Calculated results with some random noise added

The 1NN complex of Mg substituting for Hf with La substituting for Hf in monoclinic HfO2 was studied in approximate HSE06 (remark: the host may rearrange around La_Hf–Mg_Hf(-1)), where its -1/-3 ionization level above the VBM equals 1.57 eV.